compound	functional	remark	result
a-Y0.7Si0.3O1.65/gallium nitride heterojunction	ML-r2SCAN with hybrid band edges	a learned potential made the glass; this method failed a lab check	conduction band discontinuity ΔEc (positive if higher in Y0.7Si0.3O1.65) 2.25 eV
a-Ge0.5Si0.5O1.22N0.52/Ge7Sn heterojunction	ML-r2SCAN with hybrid band edges	a learned potential made the glass; this method failed a lab check	conduction band discontinuity ΔEc (positive if higher in Ge0.5Si0.5O1.22N0.52) 2.68 eV
a-AlScO3/indium phosphide heterojunction	ML-r2SCAN with hybrid band edges	a learned potential made the glass; this method failed a lab check	conduction band discontinuity ΔEc (positive if higher in AlScO3) 2.85 eV
a-Ta0.9Al0.1O2.4/3C-SiC heterojunction	ML-r2SCAN with hybrid band edges	a learned potential made the glass; this method failed a lab check	conduction band discontinuity ΔEc (positive if higher in Ta0.9Al0.1O2.4) 1.35 eV
a-Ba0.7Nb0.3O1.45/4H-SiC heterojunction	ML-r2SCAN with hybrid band edges	a learned potential made the glass; this method failed a lab check	conduction band discontinuity ΔEc (positive if higher in Ba0.7Nb0.3O1.45) -0.09 eV
a-Ta0.9La0.1O2.4/indium phosphide heterojunction	ML-r2SCAN with hybrid band edges	a learned potential made the glass; this method failed a lab check	conduction band discontinuity ΔEc (positive if higher in Ta0.9La0.1O2.4) 1.93 eV
a-Si0.6Ho0.4O1.8/InAlAs2 heterojunction	ML-r2SCAN with hybrid band edges	a learned potential made the glass; this method failed a lab check; 4f levels left out	conduction band discontinuity ΔEc (positive if higher in Si0.6Ho0.4O1.8) 2.57 eV
a-Sc2Zr2O7/gallium antimonide heterojunction	ML-r2SCAN with hybrid band edges	a learned potential made the glass; this method failed a lab check	conduction band discontinuity ΔEc (positive if higher in Sc2Zr2O7) 1.98 eV
a-Ta0.7Al0.3O2.2/single-layer molybdenum disulfide heterojunction	ML-r2SCAN with hybrid band edges	a learned potential made the glass; this method failed a lab check	conduction band discontinuity ΔEc (positive if higher in Ta0.7Al0.3O2.2) 1.38 eV
a-Ga0.6La0.4O1.5/single-layer tungsten disulfide heterojunction	ML-r2SCAN with hybrid band edges	a learned potential made the glass; this method failed a lab check	conduction band discontinuity ΔEc (positive if higher in Ga0.6La0.4O1.5) 1.84 eV
amorphous B0.8Ta0.2O1.7 on Si	ML-r2SCAN with hybrid band edges	a learned potential made the glass; this method failed a lab check	conduction band discontinuity ΔEc (positive if higher in B0.8Ta0.2O1.7) 1.66 eV
amorphous Ga0.8Ta0.2O1.7 on monolayer MoS2	ML-r2SCAN with hybrid band edges	a learned potential made the glass; this method failed a lab check	conduction band discontinuity ΔEc (positive if higher in Ga0.8Ta0.2O1.7) 0.77 eV
a-Sc0.9Mg0.1O1.45/single-layer molybdenum ditelluride heterojunction	ML-r2SCAN with hybrid band edges	a learned potential made the glass; this method failed a lab check	conduction band discontinuity ΔEc (positive if higher in Sc0.9Mg0.1O1.45) 2.41 eV
amorphous Si0.6Sr0.4O0.97N0.42 on InP	ML-r2SCAN with hybrid band edges	a learned potential made the glass; this method failed a lab check	conduction band discontinuity ΔEc (positive if higher in Si0.6Sr0.4O0.97N0.42) 2.93 eV
a-Si0.7B0.3O1.85/gallium nitride heterojunction	ML-r2SCAN with hybrid band edges	a learned potential made the glass; this method failed a lab check	conduction band discontinuity ΔEc (positive if higher in Si0.7B0.3O1.85) 4.30 eV
amorphous Ti0.7Ta0.3O2.15 on GaN	ML-r2SCAN with hybrid band edges	a learned potential made the glass; this method failed a lab check	conduction band discontinuity ΔEc (positive if higher in Ti0.7Ta0.3O2.15) 0.80 eV
a-GaYO3/gallium nitride heterojunction	ML-r2SCAN with hybrid band edges	a learned potential made the glass; this method failed a lab check	conduction band discontinuity ΔEc (positive if higher in GaYO3) 0.98 eV
a-SmTaO4/single-layer molybdenum disulfide heterojunction	ML-r2SCAN with hybrid band edges	a learned potential made the glass; this method failed a lab check; 4f levels left out	conduction band discontinuity ΔEc (positive if higher in SmTaO4) 2.38 eV
a-Al0.9Sn0.1O0.94N0.4/gallium nitride heterojunction	ML-r2SCAN with hybrid band edges	a learned potential made the glass; this method failed a lab check	conduction band discontinuity ΔEc (positive if higher in Al0.9Sn0.1O0.94N0.4) 0.91 eV
amorphous Al0.6Sn0.4O1.7 on GaN	ML-r2SCAN with hybrid band edges	a learned potential made the glass; this method failed a lab check	conduction band discontinuity ΔEc (positive if higher in Al0.6Sn0.4O1.7) 0.13 eV
a-Al0.9Si0.1O0.94N0.4/single-layer molybdenum disulfide heterojunction	ML-r2SCAN with hybrid band edges	a learned potential made the glass; this method failed a lab check	conduction band discontinuity ΔEc (positive if higher in Al0.9Si0.1O0.94N0.4) 2.00 eV
a-Si0.6Ba0.4O1.6/Si3Ge heterojunction	ML-r2SCAN with hybrid band edges	a learned potential made the glass; this method failed a lab check	conduction band discontinuity ΔEc (positive if higher in Si0.6Ba0.4O1.6) 2.38 eV
a-Si2Tb2O7/4H-SiC heterojunction	ML-r2SCAN with hybrid band edges	a learned potential made the glass; this method failed a lab check; 4f levels left out	conduction band discontinuity ΔEc (positive if higher in Si2Tb2O7) 1.59 eV
a-Er0.7Zn0.3O1.35/single-layer molybdenum diselenide heterojunction	ML-r2SCAN with hybrid band edges	a learned potential made the glass; this method failed a lab check; 4f levels left out	conduction band discontinuity ΔEc (positive if higher in Er0.7Zn0.3O1.35) 2.22 eV
a-Zr0.7Ho0.3O1.85/4H-SiC heterojunction	ML-r2SCAN with hybrid band edges	a learned potential made the glass; this method failed a lab check; 4f levels left out	conduction band discontinuity ΔEc (positive if higher in Zr0.7Ho0.3O1.85) 0.29 eV
amorphous Ba0.7B0.3O1.59N0.18 on GaN	ML-r2SCAN with hybrid band edges	a learned potential made the glass; this method failed a lab check	conduction band discontinuity ΔEc (positive if higher in Ba0.7B0.3O1.59N0.18) 1.45 eV
a-N0.9Ti0.1O1.55/4H-SiC heterojunction	ML-r2SCAN with hybrid band edges	a learned potential made the glass; this method failed a lab check	conduction band discontinuity ΔEc (positive if higher in N0.9Ti0.1O1.55) 1.38 eV
a-Tm2O3/gallium phosphide heterojunction	ML-r2SCAN with hybrid band edges	a learned potential made the glass; this method failed a lab check; 4f levels left out	conduction band discontinuity ΔEc (positive if higher in Tm2O3) 1.21 eV
amorphous Sc0.8Y0.2O1.5 on monolayer WS2	ML-r2SCAN with hybrid band edges	a learned potential made the glass; this method failed a lab check	conduction band discontinuity ΔEc (positive if higher in Sc0.8Y0.2O1.5) 2.66 eV
a-B0.7In0.3O1.5/single-layer molybdenum disulfide heterojunction	ML-r2SCAN with hybrid band edges	a learned potential made the glass; this method failed a lab check	conduction band discontinuity ΔEc (positive if higher in B0.7In0.3O1.5) 1.03 eV
a-Ge0.8Y0.2O1.16N0.5/single-layer tungsten disulfide heterojunction	ML-r2SCAN with hybrid band edges	a learned potential made the glass; this method failed a lab check	conduction band discontinuity ΔEc (positive if higher in Ge0.8Y0.2O1.16N0.5) 0.56 eV
a-Ta0.6Pd0.4O2.3/4H-SiC heterojunction	ML-r2SCAN with hybrid band edges	a learned potential made the glass; this method failed a lab check	conduction band discontinuity ΔEc (positive if higher in Ta0.6Pd0.4O2.3) 0.06 eV